Estimated by a model fitted to DFT

Within estimated r2SCAN+rVV10, P63/mcm Nb5N6(0001) on Pm-3m YAg(111) is found to have an ideal work of separation of 3.3 J/m2. Within estimated r2SCAN+rVV10, hexagonal PdTe(0001)/TiO$_2$(100) [P4$_2$/mnm] (remark: this method failed a lab check: work of separation) is found to have an ideal work of separation of 0.47 J/m2. Within estimated r2SCAN+rVV10, cubic HfC(100)/trigonal Te(10$\bar{1}$0) (remark: this method failed a lab check: work of separation) is found to have an ideal work of separation of 0.83 J/m2. Within estimated r2SCAN+rVV10, β-MoTe$_2$(001)/Mn5Si3-type Y$_5$Si$_3$(10$\bar{1}$0) is found to have an ideal work of separation of 1.56 J/m2. orthorhombic Na$_3$AgO$_2$(001)/tetragonal CaHCl(001) was studied in estimated r2SCAN+rVV10, where its ideal work of separation equals 0.26 J/m2. rhombohedral KLaO$_2$(10$\bar{1}$4)/tetragonal RbAlF$_4$(001) was studied in estimated r2SCAN+rVV10, where its ideal work of separation equals 0.31 J/m2. Within estimated r2SCAN+rVV10, orthorhombic BeSiN$_2$(010)/orthorhombic GeS(100) is found to have an ideal work of separation of 0.69 J/m2. Fm-3m TiC(100) on R-3m RbNdS2(10-14) was studied in estimated r2SCAN+rVV10 (remark: this method failed a lab check: work of separation), where its ideal work of separation equals 0.69 J/m2. Pm-3m TbMg(100) on Ibam SiS2(010) was studied in estimated r2SCAN+rVV10 (remark: this method failed a lab check: work of separation), where its ideal work of separation equals 2.35 J/m2. Within estimated r2SCAN+rVV10, L12 HfIr$_3$(100)/monoclinic As$_2$S$_3$(010) (remark: this method failed a lab check: work of separation) is found to have an ideal work of separation of 2.75 J/m2. Within estimated r2SCAN+rVV10, hexagonal PtSn(10$\bar{1}$0)/tetragonal La$_2$O$_2$Te(101) (remark: this method failed a lab check: work of separation) is found to have an ideal work of separation of 0.8 J/m2. Within estimated r2SCAN+rVV10, hexagonal TaS$_2$(0001)/paraelectric BaAl$_2$O$_4$(0001) (remark: this method failed a lab check: work of separation) is found to have an ideal work of separation of 0.51 J/m2. cubic AlSb(110)/rhombohedral KErTe$_2$(10$\bar{1}$4) was studied in estimated r2SCAN+rVV10, where its ideal work of separation equals 0.56 J/m2. Within estimated r2SCAN+rVV10, I4/mmm Pt2Si(101) on P4/nmm InBi(001) is found to have an ideal work of separation of 1.27 J/m2. hexagonal WN(10$\bar{1}$0)/tetragonal TaO$_2$(100) was studied in estimated r2SCAN+rVV10, where its ideal work of separation equals 1.99 J/m2. Within estimated r2SCAN+rVV10, tetragonal W$_5$Si$_3$(110)/monoclinic LaNbO$_4$(110) (remark: this method failed a lab check: work of separation) is found to have an ideal work of separation of 1.45 J/m2. Within estimated r2SCAN+rVV10, the Na(110)/Zr-terminated ZrB$_2$(0001) interface (remark: this method has passed no lab check, and failed one on pairs that react) is found to have an ideal work of separation of 1.3 J/m2. Within estimated r2SCAN+rVV10, C2/m PaOBr3(10-1) on R-3m NaInS2(10-14) is found to have an ideal work of separation of 0.22 J/m2. Within estimated r2SCAN+rVV10, Fm-3m Al(111) on Pm-3m ScF3(110) (remark: this method failed a lab check: work of separation) is found to have an ideal work of separation of 0.33 J/m2. α2-Ti$_3$Al(0001)/trigonal SrMg$_2$N$_2$(0001) was studied in estimated r2SCAN+rVV10 (remark: this method failed a lab check: work of separation), where its ideal work of separation equals 2 J/m2. Within estimated r2SCAN+rVV10, rhombohedral Pt$_2$Te$_3$(0001)/β-W(111) is found to have an ideal work of separation of 2.81 J/m2. Within estimated r2SCAN+rVV10, tetragonal W$_2$B(001)/tetragonal TiGa$_3$(001) is found to have an ideal work of separation of 5.39 J/m2. P6/mmm NdGa2(10-11) on P21/c Pt5Se4(001) was studied in estimated r2SCAN+rVV10, where its ideal work of separation equals 2.11 J/m2. Within estimated r2SCAN+rVV10, face-centered cubic Ag(110)/brownmillerite-type Ca$_2$Al$_2$O$_5$(010) (remark: this method failed a lab check: work of separation) is found to have an ideal work of separation of 1.02 J/m2.